Learned estimates of DFT results for real and hypothetical materials:

formula  symmetry  functional  remark  result
Ca2Au5Sc3  P-4m2  ML-DFT-r2SCAN  -  real permittivity ε′ at 633 nm -6
Nb3Ni3SnS8  P4_2nm  ML-DFT-r2SCAN  -  Θ_CW 45 K
cubic titanium nitride (100)/orthorhombic indium(I) iodide (010)  -  ML-r2SCAN+rVV10 with HSE06 band edges  this method failed a lab check  E_F − E_v at the interface 1.4 eV
Sc2Rh2Mg3Ge  Cm  ML-DFT-r2SCAN  -  ε_2^inter(1.25 eV) 26